Au9Ba18In2Sc (Pnma), neutral vacant Sc site, Sc-rich
functional: ML-r²SCAN
defect formation energy: 0.81 eV

Tl3Zn2PdF9 (P-3m1)
functional: ML-HSE
predicted band gap: 3.38 eV

In0.3125Ga0.6875As/In0.625Ga0.375As0.125P0.875, pseudomorphic on GaAs(001)
functional: ML-HSE06 + spin-orbit coupling
remark: this method failed a lab check
hole barrier from the first layer into the second: 0.45 eV

BaAu2GeSeTe3 (P1)
functional: ML-r²SCAN and r²SCAN+rVV10
electronic permittivity: 9.3

CCl12Hf6 (P21), at 300 K
functional: ML-r²SCAN
isotopically pure lattice thermal conductivity: 1.39 W/(m K)

a-In31Te27S42 (at.%)
functional: ML-r²SCAN
remark: a learned potential made the glass
static dielectric constant: 21.8

La2InTe (Cmcm)
functional: ML-vdW-DF-cx
energy of formation: -1.11 eV per atom

Ba4C4F2N8Ni (P21/c), F vacancy migration, ion charge: -1, path: the easiest
functional: ML-HSE06 on a learned potential's paths
migration barrier: 1.60 eV

Gd26Hf5Zr5Ge4 (Pmmm)
functional: ML-r²SCAN
energy of formation: -0.16 eV per atom

CoSb2Ti8 (C2/m)
functional: ML-r²SCAN
plasma frequency: 1.48 eV

hexagonal close-packed molybdenum, dilute limit of Sn doping
functional: ML-r²SCAN
heat of solution from its element: 0.54 eV

CHf2InSc(113) slab (P4/mmm)
functional: ML-r²SCAN
work function: 3.56 eV

yttrium trialuminide (YAl3) (P63/mmc), (20-23) face
functional: ML-r²SCAN
surface energy: 1.32 J/m²

C15H14N4O6 (P-1)
functional: ML-r²SCAN
predicted band gap: 2.00 eV

Ag2MgSnTe4 (P21/c)
functional: ML-HSE
electronic permittivity: 8.1

3C-SiC (110) covered by Nb2Se3
functional: ML-r²SCAN with HSE06 band edges
remark: this method failed a lab check
electron barrier: 0.37 eV